Estimates, from a fitted model

For each compound: ML-estimated melting point [kelvin]; ML-estimated tensile modulus [GPa]; ML-estimated enthalpy of formation ΔH_f [eV/atom]; ML-estimated Debye temperature [K]; ML-estimated average volume per atom [Å³]
MoAu8 1200, 81, 0.11, 149, 16.71
Cr2K3Br9 880, 20.5, -1.45, 152, 30.0
TiMnO4 1700, 232, -2.54, 640, 10.39
Hg2Bi 440, 25.1, -0.01, 90.0, 27.1
AgB3 1500, 194, 0.12, 539, 10.15
Al3S4 1300, 115, -1.28, 488, 17.94
Ni3Sm6La2Se3O21 1800, 140, -2.68, 382, 13.16
Rh3Hf5 1900, 77, -0.75, 167, 18.59
AgSc6S2 1700, 101, -1.05, 334, 20.2
Au9Ru8Sm26 1200, 66, -0.53, 173, 25.4
CuMo3O10 1000, 66, -1.78, 332, 13.92
Rb2MnCl3Br 840, 25.3, -1.95, 188, 30.4
YTi 1600, 74, -0.04, 282, 24.5
CoLu 1600, 124, -0.27, 276, 17.85
ZrO3 1800, 176, -2.89, 510, 11.56
PbBr4 (lead tetrabromide) (Pa-3) 410, 13.2, -0.57, 103, 35.8
Ru2SnZr 2200, 284, -0.66, 416, 16.30
P2WO8 1100, 94, -2.30, 404, 13.05
EuSn5 800, 52, -0.37, 180, 27.5
Rb6SbTePt3I13 780, 16.3, -0.91, 108, 40.4
LiRhSi2 1400, 175, -0.57, 465, 13.31
Zr0.1Hf0.9C0.94 3900, 439, -1.10, 568, 12.86
RhAu2 1500, 134, 0.11, 223, 15.79
BaH4Rb2 (I4/mmm) 820, 25.0, -0.40, 200, 23.8
RhMo6 2200, 300, -0.01, 414, 15.29
Ta7Sb2As 2200, 213, -0.30, 263, 18.34
ZnLi2SiS4 1300, 57, -1.22, 373, 19.34
Ti2Si15 1300, 173, -0.15, 606, 16.88
CuK2Si5O12 1300, 69, -2.79, 423, 14.17
Rh2Hf3Ba3Se12 1500, 57, -1.50, 195, 26.2
GeNi2 1300, 135, -0.31, 339, 11.61
Ni2Fe7Te2 1200, 96, -0.06, 263, 14.19